At the ML-r²SCAN level, Hg dissolved in Ta at 600 K shows a grain boundary segregation free energy of -0.50 eV.

At the ML-r²SCAN level, Ga in Al at 700 K shows a grain boundary segregation free energy of -0.24 eV.

According to ML-r²SCAN, O in Ag at 700 K has a grain boundary segregation free energy of -0.34 eV.

According to ML-r²SCAN, O dissolved in Al at 750 K has a grain boundary segregation free energy of -0.30 eV.